Values estimated by a neural network for real and hypothetical materials (not first-principles results):

formula & functional & shortest distance across [Å] \\
\hline
film of cubic LaPt2(100) on fcc Rh(100), lattice match 3 & ML-r2SCAN+rVV10 & 2.6 \\
film of tetragonal Pb2ZrTiO6(110) [perovskite (100)] on tetragonal TaAs(101), lattice match 4 & ML-r2SCAN+rVV10 & 1.9 \\
film of cubic RuAl(110) on cubic Ge(111) & ML-r2SCAN+rVV10 & 2.4 \\
Fm-3m Co2MnSn(100) on C2221 BaNb2O6(021) & ML-r2SCAN+rVV10 & 1.9 \\
Pm-3m Mg3NF3(100) on Pbam PbZrO3(001) & ML-r2SCAN+rVV10 & 2.0 \\
film of hexagonal Pd2Si(11-21) on CsCl-type YbPd(110) & ML-r2SCAN+rVV10 & 2.5 \\
film of body-centered tetragonal In(101) on cubic InP(100) & ML-r2SCAN+rVV10 & 2.6 \\
film of cubic InAs(110) on ilmenite-type CaSnO3(01-12) & ML-r2SCAN+rVV10 & 2.1 \\
film of rhombohedral RbSmSe2(11-20) on tetragonal MoSi2(001) & ML-r2SCAN+rVV10 & 2.4 \\
film of B2 YAg(100) on rhombohedral BaSiF6(10-10) & ML-r2SCAN+rVV10 & 2.4 \\
film of α-V3S(110) on cubic Fe3O4(100) & ML-r2SCAN+rVV10 & 1.9 \\
film of cubic TaN(100) on rhombohedral BaTiO3(11-20) & ML-r2SCAN+rVV10 & 2.0 \\
film of trigonal ZrSe2(0001) on rhombohedral MoS2(0001) & ML-r2SCAN+rVV10 & 3.5 \\
film of hexagonal PtSn(10-11) on orthorhombic Ag3PSe4(010) & ML-r2SCAN+rVV10 & 2.4 \\
film of bcc Na(110) on hexagonal MoN(11-20) & ML-r2SCAN+rVV10 & 2.3 \\
film of fluorite CaF2(110) on scheelite CaWO4(001) & ML-r2SCAN+rVV10 & 2.3 \\
Im-3m Ta(110) on Pnma Sb2S3(100) & ML-r2SCAN+rVV10 & 2.4 \\
film of orthorhombic ScAlN2(010) [wurtzite (10-10)] on fergusonite GdNbO4(010) & ML-r2SCAN+rVV10 & 2.1 \\
film of monoclinic TiS3(10-1) on oP10-CrB4(100) & ML-r2SCAN+rVV10 & 2.0 \\
film of hexagonal NbN(10-10) on hexagonal CdSe(10-10) & ML-r2SCAN+rVV10 & 2.4 \\
Fddd TiSi2(001) on I-42d CuGaS2(101), fit 2 & ML-r2SCAN+rVV10 & 2.2 \\
film of tetragonal CoGa3(100) on chalcopyrite AgInTe2(110), lattice match 2 & ML-r2SCAN+rVV10 & 2.5 \\
film of tetragonal PdHg(101) on L12 NbRh3(111) & ML-r2SCAN+rVV10 & 2.7 \\
film of fcc Ag(110) on orthorhombic Ta3N5(001) & ML-r2SCAN+rVV10 & 2.3 \\
Fm-3m KCl(100) on Fm-3m Au(111) & ML-r2SCAN+rVV10 & 3.0 \\
P4/nmm ZrS(001) on P63/mcm Ti5Ge3(10-10) & ML-r2SCAN+rVV10 & 2.4 \\
film of hexagonal NbSi2(10-10) on rhombohedral InSe(0001) & ML-r2SCAN+rVV10 & 2.6 \\
film of orthorhombic LiC(101) on monoclinic HfSe3(001) & ML-r2SCAN+rVV10 & 2.9 \\
film of trigonal CaCd2As2(0001) on tetragonal Sr4P2O(001) & ML-r2SCAN+rVV10 & 2.6 \\
Pnma CaTiO3(001) on P63/mmc MoS2(0001), fit 2 & ML-r2SCAN+rVV10 & 2.9 \\
film of monoclinic HfO2(10-1) on tetragonal Ta5Si3(110) & ML-r2SCAN+rVV10 & 2.0 \\
film of orthorhombic NbB(010) on CrSiO3(0001) (R-3) & ML-r2SCAN+rVV10 & 2.2 \\